# Approximate values from a learned model for possibly hypothetical materials (not simulated directly)

crystal	symmetry	functional	remark	result
CaAl₂TePb₂O₈	Pnma	ML-r2SCAN	-	high-frequency dielectric constant ε_∞ 4.52
K₃SbSe₃S	P6₃/mcm	ML-r²SCAN and r²SCAN+rVV10	-	total (electronic + ionic) dielectric constant 7.6
Mn₄Ga₇TcO₁₇	Pnma	ML-r²SCAN+U and HSE06	-	high-frequency dielectric constant ε_∞ 4.13
a-Ca₀.₇B₀.₃O₁.₅₉N₀.₁₈ deposited on GaN	-	ML-r²SCAN with hybrid band edges	a learned potential made the glass; this method failed a lab check	conduction band discontinuity (Ca₀.₇B₀.₃O₁.₅₉N₀.₁₈ relative to GaN) 2.07 eV
P-3m1 ZrS2(0001) on Fd-3m Y2Ti2O7(110)	-	ML-r²SCAN+rVV10 with HSE06 band edges	-	E_v(ZrS₂) - E_v(Y₂Ti₂O₇) 0.14 eV
In0.4375Ga0.5625Sb/Al0.875Ga0.125Sb on InP(001)	-	ML-HSE06+SOC	this method failed a lab check	E_c(Al₀.₈₇₅Ga₀.₁₂₅Sb) - E_c(In₀.₄₃₇₅Ga₀.₅₆₂₅Sb) 0.20 eV
Zn₉Cu₃Te₃SO₂₄ (2 0 1̄) surface	C2	ML-r²SCAN+rVV10	-	VBM depth below vacuum 6.43 eV
Ba solute in Ru at 450 K	-	ML-r2SCAN	-	intergranular segregation free energy -1.94 eV
Pnma SrCaSi(001) with a R3̄c Ga₂O₃(011̄2) overlayer	-	ML-r²SCAN+rVV10	this method failed a lab check	work of interfacial separation 1.72 J m-2
cadmium thiogallate (202̄1) surface	P3̄m1	ML-r2SCAN	-	VBM depth below vacuum 5.67 eV
amorphous Zr92Al5B3 oxide	-	ML-r²SCAN+rVV10	a learned potential made the glass	mass density ρ_m 5.36 g cm⁻³
Mn₅Si₃ on a Si(110) substrate	-	ML-r2SCAN	-	energy per unit interface area 2.64 J m-2